Machine-learning estimates, not calculations

cuprous oxide (Cu2O) (space group Pn-3m, No. 224), Al at the Cu position paired with Zn at the Cu position / estimated HSE06 (remark: shallow levels aren't counted) / (+/0) CTL above the VBM: 1.63 eV
InGaZnO4 (space group P2/m), Re on In's site next to Ta on In's site, an ordered alloy / ML-predicted HSE06 (remark: shallow levels aren't counted) / (3+/2+) CTL above the VBM: 2.27 eV
anatase (titanium dioxide), interstitial C atom paired with an interstitial H atom / surrogate HSE06 (remark: shallow levels aren't counted) / (3+/+) CTL above the VBM: 3.23 eV
alpha-alumina (space group R-3c, No. 167), La at the Al position paired with W at the Al position / surrogate HSE06 (remark: shallow levels aren't counted) / (3+/2+) CTL above the VBM: 2.56 eV
2H-aluminum nitride, Al self-interstitial paired with a N self-interstitial / ML-predicted HSE06 (remark: shallow levels aren't counted) / (3+/2+) CTL above the VBM: 0.04 eV
bixbyite indium oxide, Ca at the In position paired with the In vacancy / ML-predicted HSE06 (remark: shallow levels aren't counted) / (-/4-) CTL above the VBM: 2.59 eV
zinc-blende gallium arsenide (space group F-43m, No. 216), Re at the Ga position paired with an interstitial O atom / surrogate HSE06 (remark: shallow levels aren't counted) / (2+/+) CTL above the VBM: 0.21 eV
β-silicon nitride, B at the Si position paired with Re at the Si position / ML-predicted HSE06 (remark: shallow levels aren't counted) / (0/-) CTL above the VBM: 3.43 eV
monoclinic hafnium oxide, Si at the Hf position paired with an interstitial Li atom / ML-estimated HSE06 (remark: shallow levels aren't counted) / (0/-) CTL above the VBM: 4.63 eV
zinc-blende SiGe, Hf at the Ge position paired with Pd at the Ge position, atomically ordered alloy / ML-HSE06 (remark: shallow levels aren't counted) / (-/2-) CTL above the VBM: 1.04 eV
HfZrO4 (space group Pc), Li on Hf's site next to Re on Zr's site, an ordered alloy / estimated HSE06 (remark: shallow levels aren't counted) / (-/2-) CTL above the VBM: 3.38 eV
BN (space group F-43m), Ca on B's site next to Se on N's site / ML-predicted HSE06 (remark: shallow levels aren't counted) / (+/0) CTL above the VBM: 1.03 eV
zinc-blende indium phosphide, Cd at the In position paired with Ga at the P position / ML-predicted HSE06 (remark: shallow levels aren't counted) / (-/2-) CTL above the VBM: 1.26 eV
α-quartz silica, N at the O position paired with the Si vacancy / ML-estimated HSE06 (remark: shallow levels aren't counted) / (+/0) CTL above the VBM: 2.85 eV
rutile germanium dioxide, interstitial Cu atom paired with a Ge self-interstitial / ML-estimated HSE06 (remark: shallow levels aren't counted) / (5+/3+) CTL above the VBM: 1.8 eV
β-Ga2O3 (space group C2/m), Na on Ga's site next to interstitial Ni / ML-estimated HSE06 (remark: shallow levels aren't counted) / (2+/+) CTL above the VBM: 0.42 eV
c-silicon, interstitial K atom paired with an interstitial vanadium atom / ML-predicted HSE06 (remark: shallow levels aren't counted) / (+/0) CTL above the VBM: 1.02 eV
wurtzite GaN (space group P63mc), P on Ga's site next to interstitial Be / surrogate HSE06 (remark: shallow levels aren't counted) / (4+/2+) CTL above the VBM: 1.59 eV
2H-molybdenum disulfide, Na at the Mo position paired with P at the S position / surrogate HSE06 (remark: shallow levels aren't counted) / (0/-) CTL above the VBM: 0.23 eV
cubic calcium fluoride, W at the Ca position paired with an interstitial H atom / surrogate HSE06 (remark: shallow levels aren't counted) / (+/0) CTL above the VBM: 6.15 eV
zinc-blende CdTe (space group F-43m), C on Cd's site next to Cl on Te's site / ML-predicted HSE06 (remark: shallow levels aren't counted) / (+/0) CTL above the VBM: 1.44 eV
wurtzite BeO (space group P63mc), C on Be's site next to Cu on Be's site / surrogate HSE06 (remark: shallow levels aren't counted) / (+/-) CTL above the VBM: 5.72 eV
4H-silicon carbide, Cl at the C position paired with S at the C position / surrogate HSE06 (remark: shallow levels aren't counted) / (0/-) CTL above the VBM: 3.02 eV
wurtzite zinc oxide, Sn at the Zn position paired with Zr at the Zn position / ML-HSE06 (remark: shallow levels aren't counted) / (4+/3+) CTL above the VBM: 1.59 eV